PbLa2(TeO6)(O2) [P-1, #2] / ML-r2SCAN / conduction-band effective mass: 0.63 m_0
BaU4O10 [I4/mmm, #139], Ba and U on each other's sites, charge: 0 / ML-r²SCAN+U / close anti-site pair energy: 3.15 eV
monolayer MoSe2/NbC(100) / ML-r²SCAN+rVV10 / rigid work of separation: 0.67 J/m2
B8Ni68Zr24 glass / ML-r2SCAN (remark: a learned potential made the glass) / material density: 8.14 g/cm³